Surrogate-model predictions

According to estimated r²SCAN+rVV10, Pm-3m HfRu(110) on I4/mmm NbPd3(001) has a separation work of 4.59 J/m^2. According to estimated r²SCAN+rVV10, the CuZn(110)/MoSi$_2$(001) interface (remark: this method has passed no lab check, and failed one on pairs that react) has an ideal work of separation (W$_{sep}$) of 2.71 J/m^2. According to estimated r²SCAN+rVV10, the HfTe$_5$(010)/Pt$_2$Si$_3$(0001) interface has a separation work of 0.87 J/m^2. According to estimated r²SCAN+rVV10, P63/mmc Mg(0001) on C2/m CoGe(001) has a separation work of 2.45 J/m^2. At the estimated r²SCAN+rVV10 level, the TaSe$_3$(10$\bar{1}$)/Ti$_2$GaC(0001) interface shows a separation work of 2.75 J/m^2. According to estimated r²SCAN+rVV10, the CoAl(110)/cubic CdSe(100) interface (remark: this method failed a lab check: work of separation) has a separation work of 1.84 J/m^2. According to estimated r²SCAN+rVV10, the LaZn(100)/NaMgF$_3$(010) interface (remark: this method failed a lab check: work of separation) has a separation work of 1.02 J/m^2. At the estimated r²SCAN+rVV10 level, the Ta$_2$B(001)/BiSe$_2$(100) interface (remark: this method failed a lab check: work of separation) shows a separation work of 3.28 J/m^2. According to estimated r²SCAN+rVV10, the Ir(111)/CaTiO$_3$(001) interface (remark: this method failed a lab check: a work of adhesion's change between two substrates) has an ideal work of separation (W$_{sep}$) of 1.16 J/m^2. At the estimated r²SCAN+rVV10 level, the HfGeTe$_4$(010)/ZrMo$_2$O$_8$(001) interface shows a separation work of 0.26 J/m^2. At the estimated r²SCAN+rVV10 level, the IrO$_2$(110)/Zr$_2$N$_2$S(0001) interface (remark: this method failed a lab check: work of separation) shows a separation work of 1.55 J/m^2. At the estimated r²SCAN+rVV10 level, the PdCoO$_2$(0001)/CuAl(10$\bar{1}$) interface shows a separation work of 4.88 J/m^2. At the estimated r²SCAN+rVV10 level, the Re(0001)/TaGe$_2$(10$\bar{1}$1) interface shows a separation work of 3.81 J/m^2. According to estimated r²SCAN+rVV10, the LaPb$_3$(110)/Sr$_3$SiO(010) interface (remark: this method failed a lab check: work of separation) has a separation work of 1.35 J/m^2. According to estimated r²SCAN+rVV10, the MgAu(111)/Nb(111) interface has a separation work of 3.72 J/m^2. At the estimated r²SCAN+rVV10 level, the Zr$_2$Ni(110)/VIr$_3$(111) interface shows a separation work of 5.09 J/m^2. At the estimated r²SCAN+rVV10 level, the SrSn(111)/MoP(10$\bar{1}$0) interface shows a separation work of 1.72 J/m^2. At the estimated r²SCAN+rVV10 level, the Re(0001)/Nb$_3$B$_4$(001) interface shows a separation work of 4.84 J/m^2. According to estimated r²SCAN+rVV10, the cubic ZnS(100)/Ar(111) interface has a separation work of 0.13 J/m^2. At the estimated r²SCAN+rVV10 level, the VTc(110)/ThP(100) interface shows a separation work of 2.99 J/m^2. According to estimated r²SCAN+rVV10, the Bi$_2$TeO$_5$(100)/HgF$_2$(100) interface has a separation work of 0.93 J/m^2. At the estimated r²SCAN+rVV10 level, the RbN$_3$(100)/AlNbO$_4$(001) interface shows a separation work of 0.65 J/m^2. At the estimated r²SCAN+rVV10 level, the Cu(110)/V$_3$Ge(100) interface shows a separation work of 3.57 J/m^2. According to estimated r²SCAN+rVV10, the Ba$_3$P$_4$(010)/CaSnF$_6$(01$\bar{1}$2) interface has a separation work of 0.85 J/m^2. According to estimated r²SCAN+rVV10, P-3m1 Sb2Te(0001) on R-3m RbNdSe2(0001) (remark: this method failed a lab check: work of separation) has a separation work of 0.29 J/m^2. According to estimated r²SCAN+rVV10, the MnPt(001)/TlErS$_2$(0001) interface (remark: this method failed a lab check: work of separation) has a separation work of 0.94 J/m^2. According to estimated r²SCAN+rVV10, the CaPtO$_3$(011)/LuNiSb(100) interface has a separation work of 2.8 J/m^2. According to estimated r²SCAN+rVV10, the MoP(10$\bar{1}$1)/CaO$_2$(001) interface (remark: this method failed a lab check: work of separation) has a separation work of 4.35 J/m^2. At the estimated r²SCAN+rVV10 level, the Ni$_3$Se$_2$(10$\bar{1}$1)/Ti$_3$AlN(110) interface shows a separation work of 3.61 J/m^2. At the estimated r²SCAN+rVV10 level, Pnma Ir2Si(001) on Pm-3m SrTl(100) shows a separation work of 2.76 J/m^2. According to estimated r²SCAN+rVV10, the Na(100)/BaMgF$_4$(010) interface (remark: this method failed a lab check: work of separation) has a separation work of 0.41 J/m^2. At the estimated r²SCAN+rVV10 level, the Mo$_3$Ga(110)/SrTiO$_3$(110) interface (remark: this method failed a lab check: work of separation) shows a separation work of 2 J/m^2.